ordered GeTe0.25Se0.75 [R3m], iodine atom occupying a tellurium lattice site (ITe)
functional: ML-DD-RSH-CAM
remark: further charges may be stable
transition level above valence band (+1/0): 0.42 eV

intermetallic TbZr2Pd3(001) surface [P4/mmm]
functional: ML-RPBE
adsorption energy of H by RPBE: -0.52 eV

InRuO4 [Pbcn]
functional: ML-DFT-HSE06
estimated band gap: 2.02 eV

ZrO2-doped WO3 glass (5 mol% ZrO2)
functional: ML-r²SCAN with HSE06's shift
remark: a learned potential made the glass; this method failed a lab check
estimated Tauc gap: 3.95 eV

intermetallic Mg3PdAg2 [P4/mmm]
functional: ML-DFT-r2SCAN
plasma frequency: 7.70 eV

Mn5In6Ir2O20 [I4/mmm], (001) surface
functional: ML-RPBE
adsorption energy of Cl by RPBE: -0.47 eV

cubic TiW(111) [bcc (111)] on a hexagonal cobalt(0001) substrate
functional: ML-r²SCAN+rVV10
remark: this method failed a lab check
work of separation: 4.41 J/m²

nickel(001) on a magnesium oxide (110) substrate
functional: ML-r²SCAN+rVV10
remark: this method failed a lab check
work of separation: 2.26 J/m²

KH2S3 [P-1]
functional: ML-DFT-r2SCAN
remark: without LO-TO splitting
highest zone-center phonon frequency: 2332 cm-1

zircon-type yttrium orthovanadate (100) on a face-centered cubic gold(111) substrate
functional: ML-r²SCAN+rVV10
remark: this method failed a lab check
work of separation: 0.69 J/m²

In0.125Al0.125Ga0.75As/Al0.8125Ga0.1875As0.625Sb0.375 heterojunction on GaAs(001)
functional: ML-HSE06 + SOC
remark: this method failed a lab check
electron barrier from the first layer into the second: 0.16 eV

Na4SiSe4 [P-421c]
functional: ML-r²SCAN and r²SCAN+rVV10
static dielectric constant: 8.1

zirconium chromium oxide ZrCr2O8 [C2/c], interstitial hydrogen (H_{i})
functional: an ML model of the study of a defect (r²SCAN, against HSE06's band edges, with one trapped carrier's self-interaction removed)
remark: further charges may be stable
defect's formation energy in mid-gap, under the growth that favours it: -0.20 eV

niobium titanium nitride NbTi5N5 [Immm]
functional: ML-DFT-r2SCAN
phonon-limited resistivity at 300 K: 38.9 μΩ cm

intermetallic LaZr5Zn7 [Imm2]
functional: ML-DFT-r2SCAN
shear modulus: 43.2 GPa

SnZnHgSb2Te [P3m1]
functional: ML-r²SCAN+rVV10
formation energy: -0.09 eV/atom

GeSnO3 [R-3]
functional: ML-r²SCAN+rVV10
mean lattice thermal conductivity with one isotope of each element at 300 K by the Boltzmann equation in r2SCAN: 24.0 W/(m K)

nickel aluminum oxide Ni3Al4O9 [P-1], Al_Ni–Ni_Al double antisite, charge: 0
functional: ML-DFT-r2SCAN
energy to exchange two nearby atoms: 0.52 eV

Sc5AgGa3 [I-4m2]
functional: ML-DFT-r2SCAN
shear modulus: 44.1 GPa

Si0.61Y0.24Ta0.15O1.35N0.4 glass
functional: an ML model of a learned potential
density: 4.13 g/cm³

cubic aluminum arsenide (110) on a trirutile zinc antimonate (101) substrate, coincidence cell 2
functional: ML-r²SCAN+rVV10
remark: this method failed a lab check
work of separation: 1.71 J/m²

alpha-gadolinium pyrosilicate, oxygen-site vacancy (VO)
functional: ML-r²SCAN with HSE06 band edges
remark: further charges may be stable
transition level above valence band (0/-1): 5.85 eV

molybdenum aluminum nitride Mo2AlN [P63/mmc], (10-10) facet
functional: ML-DFT-r2SCAN
surface energy: 1.72 J/m2

yttrium aluminum selenide YAlSe3 [Pnma], (001) facet, from the bulk band edges
functional: ML-DFT-HSE06
ionization energy: 6.32 eV

Ag2GeTeS2 [Cmc21], F on S's site, in the growth that favours it most
functional: ML-r²SCAN+rVV10 with HSE06 band edges
remark: further charges may be stable
formation energy with Fermi level in mid gap: 0.97 eV

V2C on CdS(0001)
functional: ML-r²SCAN with HSE06 band edges
remark: this method failed a lab check
electron barrier: -0.19 eV

calcium vanadium oxide Ca5V4O15 [P321]
functional: ML-DFT-r2SCAN
static dielectric constant: 31.9

Rh2(C2O4)3·6H2O [P-1]
functional: ML-r²SCAN+rVV10
hole mass: 9.1 m_e

holmium zirconium oxide Ho2ZrO5 [C2/c], temperature: 300
functional: ML-DFT-r2SCAN
mean lattice thermal conductivity with one isotope of each element at 300 K by the Boltzmann equation in r2SCAN: 3.6 W/(m K)

hafnium lutetium nitride Hf3LuN [Pmn21], (010) facet
functional: an ML model of the study of adsorption in HSE06+D4 (starting from r²SCAN's structures)
adsorption energy of H by HSE06+D4: -1.30 eV

YZn4 [I4/mmm], (101) surface
functional: ML-r²SCAN+rVV10
work function: 3.74 eV

Sn6Mg2O11N2 [Cm]
functional: ML-DFT-r2SCAN
hole mass: 6.1 m_e